None of the values below was calculated or measured; each is a machine-learned estimate of what the named method would yield. Some random noise has been added.

Evaluating the impurity-modified work of separation for Pb(111) on ruthenium diboride-structured RuB₂(110) with boron at a coverage of 1.10 ML where the two meet (remark: this method has passed no lab check, and failed one on pairs that react) with ML-predicted r2SCAN+rVV10 gives 1.0 J/m².
Modelling the Y(0001)/HfO₂(210) (polar orthorhombic hafnia type) stack with boron at 1.50 monolayer coverage between the layers (remark: this method failed a lab check: a work of adhesion's change between two substrates) with ML-predicted r2SCAN+rVV10, one finds that the film-substrate work of separation (including relaxation, with the impurity remaining on the surface where it is more stable) is 2.06 J/m².
In ML-predicted r2SCAN, the impurity-modified work of separation associated with an overlayer of K(110) on TaN(110) (rock salt type) with 6.5 atoms/nm² of hydrogen at the buried interface (remark: not checked against measurements) is 1.10 J/m².
For a system consisting of an interface holding 5.2e14 hydrogen atoms per square centimetre between W(110) and anti-rutile-structured Ti₂N(111) (remark: not checked against measurements), the ML-predicted r2SCAN work of adhesion (energy per area to part the interface into relaxed surfaces, leaving the impurity where the energy is lower) is about 2.5 J/m².
In the case of Al(111) bonded to TaN(112̄0) (ε-TaN type) with fluorine at 5.4 atoms per nm² in between (remark: this method has passed no lab check, and failed one on pairs that react), the work of adhesion (energy per area to part the interface into relaxed surfaces, leaving the impurity where the energy is lower) from ML-predicted r2SCAN+rVV10 is 1.7 J/m².
With ML-predicted r2SCAN, the interfacial work of separation (both surfaces relaxed, impurity retained by the one that binds it more strongly) for a film of Pd(111) on HfO₂(111) (baddeleyite type) with magnesium impurities at 4.1e14 cm⁻² at the interface (remark: not checked against measurements) is 0.9 J/m².
The work of separation obtained with ML-predicted r2SCAN for Ni(111) bonded to X2 oxyorthosilicate-structured Y₂SiO₅(1̄11) with zirconium impurities at 7.9e14 cm⁻² in between (remark: not checked against measurements) is 1.71 J/m².
For Sr-terminated orthorhombic perovskite-structured SrHfO₃(010) covered first with 11.0 atoms/nm² of titanium and then with Ir(111) (remark: not checked against measurements), we find the ML-predicted r2SCAN separation energy per unit area (after relaxation, impurity kept on the side that minimizes the energy) to be 1.48 J/m².
Modelling a film of Ag(111) on sinoite-structured Si₂N₂O(010) with zirconium at a coverage of 0.58 ML at the interface (remark: this method failed its lab check) with ML-predicted r2SCAN+rVV10, one finds that the relaxed work of separation (impurity left on the energetically preferred surface) is about 2.26 J/m².
